# Predictions of a model fitted to DFT for possibly hypothetical materials (not simulated directly)

Calculations on a MnCo gate on a-Al₂O₃, with 7 interfacial O atoms per nm² with ML-r2SCAN (remark: a learned potential made the glass) yield an unrelaxed work of separation of 1.93 J/m^2.

With ML-r2SCAN, we obtain for a Fe₃Ti gate on a-HfO₂, with 7 interfacial O atoms per nm² (remark: a learned potential made the glass) an unrelaxed work of separation of 3.53 J/m^2.

With ML-r2SCAN, we obtain for a crystalline Mo₃WN₄ gate on a-HfO₂, with 4.5 interfacial O atoms per nm² (remark: a learned potential made the glass) an unrelaxed work of separation of 3.78 J/m^2.

With ML-r2SCAN, we obtain for Mo3Nb on amorphous ZrO2 (remark: a learned potential made the glass) an unrelaxed work of separation of 3.01 J/m^2.

Calculations on a CuHf gate on a-ZrO₂ with ML-r2SCAN (remark: a learned potential made the glass) yield an unrelaxed work of separation of 3.78 J/m^2.

Calculations on Zr3Si on amorphous HfSiO4 with ML-r2SCAN (remark: a learned potential made the glass) yield an unrelaxed work of separation of 2.36 J/m^2.

With ML-r2SCAN, we obtain for a Pt₃Ag gate on a-ZrO₂, with 4.5 interfacial O atoms per nm² (remark: a learned potential made the glass) an unrelaxed work of separation of 2.32 J/m^2.

With ML-r2SCAN, we obtain for a CrZr gate on a-ZrO₂ (remark: a learned potential made the glass) an unrelaxed work of separation of 3.91 J/m^2.

Calculations on a Sr₃Pd gate on a-Al₂O₃ with ML-r2SCAN (remark: a learned potential made the glass) yield an unrelaxed work of separation of 2.18 J/m^2.

Calculations on a largely disordered AuZr gate on a-Al₂O₃, with 4.5 interfacial O atoms per nm² with ML-r2SCAN (remark: a learned potential made the glass) yield an unrelaxed work of separation of 3.39 J/m^2.

Calculations on an Au₃Hf gate on a-SiO₂ with ML-r2SCAN (remark: a learned potential made the glass) yield an unrelaxed work of separation of 0.51 J/m^2.

With ML-r2SCAN, we obtain for a crystalline Zr₃ZnC₄ gate on a-ZrO₂ (remark: a learned potential made the glass) an unrelaxed work of separation of 3.23 J/m^2.

With ML-r2SCAN, we obtain for an Ir₃Al gate on a-HfO₂ (remark: a learned potential made the glass) an unrelaxed work of separation of 2.59 J/m^2.

With ML-r2SCAN, we obtain for a Co₃Zr gate on a-HfO₂, with 4.5 interfacial O atoms per nm² (remark: a learned potential made the glass) an unrelaxed work of separation of 3.57 J/m^2.

With ML-r2SCAN, we obtain for a crystalline Ni₃Pt gate on a-HfO₂ (remark: a learned potential made the glass) an unrelaxed work of separation of 1.53 J/m^2.

Calculations on a Ca₃Au gate on a-ZrO₂, with 2 interfacial O atoms per nm² with ML-r2SCAN (remark: a learned potential made the glass) yield an unrelaxed work of separation of 3.35 J/m^2.

With ML-r2SCAN, we obtain for a TcY gate on a-HfO₂ (remark: a learned potential made the glass) an unrelaxed work of separation of 3.28 J/m^2.

With ML-r2SCAN, we obtain for a crystalline Mo₃Be gate on a-ZrO₂ (remark: a learned potential made the glass) an unrelaxed work of separation of 2.72 J/m^2.

With ML-r2SCAN, we obtain for a crystalline MnTiN₂ gate on a-HfO₂ (remark: a learned potential made the glass) an unrelaxed work of separation of 1.78 J/m^2.

With ML-r2SCAN, we obtain for crystalline HfNbN2 on amorphous Al2O3 with 2 O/nm² between them (remark: a learned potential made the glass) an unrelaxed work of separation of 3.56 J/m^2.

With ML-r2SCAN, we obtain for a largely disordered SrPt gate on a-Al₂O₃ (remark: a learned potential made the glass) an unrelaxed work of separation of 2.72 J/m^2.

With ML-r2SCAN, we obtain for a crystalline Ta₃TiN₄ gate on a-ZrO₂, with 4.5 interfacial O atoms per nm² (remark: a learned potential made the glass) an unrelaxed work of separation of 4.87 J/m^2.

With ML-r2SCAN, we obtain for a Cu₃Al gate on a-ZrO₂ (remark: a learned potential made the glass) an unrelaxed work of separation of 1.54 J/m^2.

Calculations on a largely disordered Sc₃Ir gate on a-Al₂O₃, with 7 interfacial O atoms per nm² with ML-r2SCAN (remark: a learned potential made the glass) yield an unrelaxed work of separation of 3.12 J/m^2.

Calculations on a Tc₃Ta gate on a-SiO₂ with ML-r2SCAN (remark: a learned potential made the glass) yield an unrelaxed work of separation of 1.65 J/m^2.

With ML-r2SCAN, we obtain for a crystalline ReC gate on a-ZrO₂ (remark: a learned potential made the glass) an unrelaxed work of separation of 1.82 J/m^2.

With ML-r2SCAN, we obtain for an AlW gate on a-ZrO₂ (remark: a learned potential made the glass) an unrelaxed work of separation of 2.31 J/m^2.

With ML-r2SCAN, we obtain for an IrNb gate on a-HfO₂, with 7 interfacial O atoms per nm² (remark: a learned potential made the glass) an unrelaxed work of separation of 3.56 J/m^2.

With ML-r2SCAN, we obtain for a Ta₃Mg gate on a-SiO₂ (remark: a learned potential made the glass) an unrelaxed work of separation of 1.63 J/m^2.

With ML-r2SCAN, we obtain for a crystalline Ni₃Os gate on a-HfO₂ (remark: a learned potential made the glass) an unrelaxed work of separation of 1.69 J/m^2.

Calculations on AlZr on amorphous Al2O3 with ML-r2SCAN (remark: a learned potential made the glass) yield an unrelaxed work of separation of 2.05 J/m^2.

Calculations on a largely disordered AlHf gate on a-Al₂O₃, with 4.5 interfacial O atoms per nm² with ML-r2SCAN (remark: a learned potential made the glass) yield an unrelaxed work of separation of 2.62 J/m^2.